Estimates from a network trained on simulations for possibly hypothetical materials (not simulated directly).

interface of KNbO<sub>3</sub> with Pb<sub>0.5</sub>Ca<sub>0.5</sub>HfO<sub>3</sub>, pseudomorphic on AgTa<sub>0.25</sub>Sb<sub>0.75</sub>O<sub>3</sub>(001)
functional: an ML model of a dielectric-dependent hybrid with spin–orbit coupling
remark: this method failed a lab check
conduction band offset (Ca<sub>0.5</sub>Pb<sub>0.5</sub>HfO<sub>3</sub> relative to KNbO<sub>3</sub>): 2.5 eV

hexagonal Ge<sub>3</sub>WY (P6<sub>3</sub>/mmc, hexagonal)
functional: ML-DFT-r2SCAN
plasma frequency: 3.1 eV

hexagonal N<sub>5</sub>Ti<sub>4</sub>V (P6<sub>3</sub>/mmc, hexagonal)
functional: ML-DFT-r2SCAN
predicted E<sub>gap</sub>: 0.0 eV

MnMo6Te6 (C2/m), (010) surface
functional: ML-r2SCAN+rVV10
specific surface energy: 0.3 J/m2

layered trirutile LiMoNbO<sub>6</sub> (001) surface, from the bulk band edges
functional: ML-DFT-r2SCAN
VBM depth below vacuum: 7.0 eV

interface of Al<sub>0.5</sub>In<sub>0.5</sub>P with Zn<sub>0.125</sub>Cd<sub>0.5</sub>Mg<sub>0.375</sub>S, pseudomorphic on ZnSe(001)
functional: ML-HSE06 with spin–orbit coupling
remark: this method failed a lab check
valence band offset (In<sub>0.5</sub>Al<sub>0.5</sub>P relative to Zn<sub>0.125</sub>Cd<sub>0.5</sub>Mg<sub>0.375</sub>S): 1.1 eV

Ga<sub>58</sub>Sb<sub>36</sub>H<sub>6</sub> glass (ρ = 2.571 g/cm³)
functional: ML-DFT-r2SCAN
remark: a learned potential made the glass
static dielectric constant ε<sub>0</sub>: 23

Al<sub>2</sub>O<sub>3</sub>-In<sub>2</sub>O<sub>3</sub>-GeO<sub>2</sub> glass (molar ratio 44:39.4:16.5)
functional: ML-r2SCAN+rVV10
remark: a learned potential made the glass
elastic modulus (E): 120 GPa

orthorhombic Ba<sub>6</sub>MoSe<sub>14</sub>Ti<sub>3</sub> (Pmm2, orthorhombic)
functional: ML-r2SCAN+U
shear modulus of elasticity: 21 GPa

orthorhombic PbS (101) surface (Pnma, orthorhombic), from the bulk band edges
functional: ML-r2SCAN+rVV10
VBM depth below vacuum: 4.8 eV

In0.8125Al0.1875As0.875Sb0.125/AlAs0.375P0.625 on In0.875Al0.125As(001)
functional: ML-HSE06 with spin–orbit coupling
remark: this method failed a lab check
valence band offset (In<sub>0.8125</sub>Al<sub>0.1875</sub>As<sub>0.875</sub>Sb<sub>0.125</sub> relative to AlAs<sub>0.375</sub>P<sub>0.625</sub>): 0.4 eV

orthorhombic FeZn<sub>5</sub> (Cmmm, orthorhombic)
functional: ML-DFT-r2SCAN
remark: without LO-TO splitting
ω<sub>max</sub>(Γ): 236 cm^-1

orthorhombic B<sub>2</sub>NbOs (Pmc2<sub>1</sub>, orthorhombic)
functional: ML-DFT-r2SCAN
bulk elastic modulus: 311 GPa

Cu2ZnSnO4 (C2/m), (10-1) surface
functional: ML-DFT-r2SCAN
specific surface energy: 0.8 J/m2

Co3PH8C3S (C2/c)
functional: ML-r2SCAN+rVV10
average electron effective mass: 3 mₑ

trigonal Au<sub>6</sub>Ba<sub>3</sub>Ge<sub>3</sub>S<sub>16</sub>Te<sub>2</sub> (P3, trigonal)
functional: ML-DFT-r2SCAN
enthalpy of formation: -0.7 eV/atom

amorphous Nb45As9Sb6Zr40
functional: ML-r2SCAN+rVV10
remark: a learned potential made the glass
elastic modulus (E): 102 GPa

Mg(0001)/SnO2-terminated cubic perovskite-type BaSnO<sub>3</sub>(001)
functional: ML-r2SCAN+rVV10
remark: this method failed a lab check
separation work: 2.2 J/m2

orthorhombic Ag<sub>4</sub>CaP<sub>2</sub> (010) surface (Cmmm, orthorhombic)
functional: ML-DFT-r2SCAN
specific surface energy: 0.7 J/m2

tetragonal P<sub>2</sub>SiZn (I-42d, tetragonal), calcium substitutional on zinc (CaZn)
functional: ML-r2SCAN with HSE06 band edges
remark: further charges may be stable
ε(0/−) − E<sub>v</sub>: 2.2 eV

TaWSr6 (P4/mmm)
functional: ML-DFT-r2SCAN
shear modulus of elasticity: 12 GPa

monoclinic C<sub>6</sub>H<sub>8</sub>N<sub>6</sub> (C2/c, monoclinic)
functional: ML-r2SCAN+rVV10
hole mass: 6 mₑ

In<sub>2</sub>O<sub>3</sub>-ZnO-WO<sub>3</sub>-Ga<sub>2</sub>O<sub>3</sub> glass (molar ratio 48.9:33.6:13.7:3.8)
functional: ML-DFT-r2SCAN
remark: a learned potential made the glass
static dielectric constant ε<sub>0</sub>: 17

interface of Al<sub>0.3125</sub>In<sub>0.6875</sub>As with GaSb<sub>0.25</sub>As<sub>0.75</sub>, pseudomorphic on InP(001)
functional: ML-HSE06 with spin–orbit coupling
remark: this method failed a lab check
valence band offset (In<sub>0.6875</sub>Al<sub>0.3125</sub>As relative to GaAs<sub>0.75</sub>Sb<sub>0.25</sub>): -0.4 eV